At the ML-DFT (r2SCAN) level, K₂Sr₂(CO₃)₃ (No. 41) shows an effective g33 along the optimum direction of 37 mV m/N.
According to ML-DFT (r2SCAN), Be₃Al₇Bi₇N₁₆ (No. 6) has an effective g33 along the optimum direction of 60 mV m/N.
According to ML-DFT (r2SCAN), TiSnO4 (I-4m2) has an effective g33 along the optimum direction of 19 mV m/N.
According to ML-r2SCAN+rVV10 and r2SCAN, CaMg₈Cd₃S₁₂ (No. 1) has an effective g33 along the optimum direction of 126 mV m/N.
At the ML-r2SCAN+U and HSE06 level, ZnNi₃B₄O₁₀ (No. 1) shows an effective g33 along the optimum direction of 53 mV m/N.
At the ML-r2SCAN and PBEsol+U level, Cu₄TiSi₂S₇ (No. 5) shows an effective g33 along the optimum direction of 20 mV m/N.
According to ML-DFT (r2SCAN), NaZnGeO₃(OH) (No. 19) has an effective g33 along the optimum direction of 21 mV m/N.
According to ML-DFT (r2SCAN), CoB₄O₇ (No. 5) has an effective g33 along the optimum direction of 24 mV m/N.
At the ML-DFT (r2SCAN) level, ordered NaTa₀.₁₂₅Nb₀.₈₇₅O₃ (No. 146) shows an effective g33 along the optimum direction of 89 mV m/N.
At the ML-DFT (r2SCAN) level, GeBi₄O₇ (No. 31) shows an effective g33 along the optimum direction of 125 mV m/N.
At the ML-r2SCAN+rVV10 and r2SCAN level, Mg4Te3S (Pmn21) shows an effective g33 along the optimum direction of 120 mV m/N.
At the ML-DFT (r2SCAN) level, Zn₄Cd₆Te₆PdSe₅ (No. 44) shows an effective g33 along the optimum direction of 37 mV m/N.
According to ML-r2SCAN+rVV10 and r2SCAN, ordered Cs₂.₂₅Rb₀.₇₅HoP₂S₈ (No. 21) has an effective g33 along the optimum direction of 30 mV m/N.
According to ML-r2SCAN+rVV10 and r2SCAN, Rb₆IrRuO₆ (No. 198) has an effective g33 along the optimum direction of 44 mV m/N.
According to ML-r2SCAN+U and HSE06, SrCo(CO₃)F₂ (No. 173) has an effective g33 along the optimum direction of 53 mV m/N.
At the ML-r2SCAN+rVV10 and r2SCAN level, Fr4Rb2HgSe4 (P63mc) shows an effective g33 along the optimum direction of 285 mV m/N.
At the ML-DFT (r2SCAN) level, Au₃P₁₁ (No. 8) shows an effective g33 along the optimum direction of 28 mV m/N.
According to ML-r2SCAN+rVV10 and r2SCAN, ordered GaTe₀.₅S₂.₅ (No. 1) has an effective g33 along the optimum direction of 187 mV m/N.
According to ML-DFT (r2SCAN), Ca₂YAlS₅ (No. 36) has an effective g33 along the optimum direction of 79 mV m/N.
According to ML-DFT (r2SCAN), AgGa5S8 (F-43m) has an effective g33 along the optimum direction of 15 mV m/N.
According to ML-DFT (r2SCAN), ordered Ca₃Mg₀.₇₅Cd₀.₂₅O₄ (No. 1) has an effective g33 along the optimum direction of 19 mV m/N.
At the ML-DFT (r2SCAN) level, ordered Hg₀.₅Zn₀.₅O (No. 8) shows an effective g33 along the optimum direction of 95 mV m/N.
According to ML-DFT (r2SCAN), tetragonal inverse spinel Mg₂SnO₄ has an effective g33 along the optimum direction of 0 mV m/N.
According to ML-DFT (r2SCAN), MnCu₂GeTe₂Se₂ (No. 9) has an effective g33 along the optimum direction of 12 mV m/N.
According to ML-DFT (r2SCAN), V2Pt3Se4O4 (Cm) has an effective g33 along the optimum direction of 92 mV m/N.
At the ML-r2SCAN+rVV10 and r2SCAN level, Rb3SmSb2S8 (P21) shows an effective g33 along the optimum direction of 66 mV m/N.
According to ML-r2SCAN+U and HSE06, VP₂Se₇ (No. 4) has an effective g33 along the optimum direction of 43 mV m/N.
At the ML-DFT (r2SCAN) level, ordered BeSe₀.₂S₀.₈ (No. 119) shows an effective g33 along the optimum direction of 29 mV m/N.
At the ML-DFT (r2SCAN) level, MgSrZnP2 (I4mm) shows an effective g33 along the optimum direction of 106 mV m/N.
At the ML-r2SCAN+rVV10 and r2SCAN level, C₁₂H₂₂RaO₁₄ (No. 5) shows an effective g33 along the optimum direction of 147 mV m/N.
According to ML-r2SCAN and HSE06, Zn₂MnCrN₄ (No. 121) has an effective g33 along the optimum direction of 20 mV m/N.